Machine-learning estimates, not calculations

ML-predicted HSE06 run on polar orthorhombic HfO2, 1NN complex of the V_O defect with W at a site normally held by Hf (remark: shallow levels aren't counted) finished: +1/0 charge-state transition energy above the VBM = 3.77 eV